Rough figures, taken from calculations and perturbed at random.

For a nearest-neighbor Mg(Zn)–F(O) pair in GaInO4Zn (P2/m, an ordered alloy), the Eb (n-type limit, EF = Ec, positive means attraction) at the approximate HSE level of theory is -0.05 eV.
For the interfacial segregation energy relative to bulk GaAs of interfacial As-site Bi in the Al0.5Ga0.5As/GaAs(001) heterostructure (1.56×10¹⁴ per cm²), approximate r²SCAN yields about 0.01 eV.
In the approximate r²SCAN description of a nearest-neighbor Y(Hf)–La(Hf) pair in HfO2 (Pca2_1) (remark: the host may rearrange around La_Hf–Y_Hf(+1)), the E(+/0) - E_VBM is -0.1 eV.
For a system consisting of a nearest-neighbor V(N)–Hf(Al) pair in wurtzite AlN, the approximate r²SCAN E(3+/2+) - E_VBM is about 0.3 eV.
Approximate HSE segregation energy from bulk Ge for N substituting for Ge or Si at the interface of Ge grown on Si0.25Ge0.75(001) (1.59×10¹⁴ per cm²) (remark: another sort of site lies lower; the alloy is an ordered stand-in): about -0.17 eV.
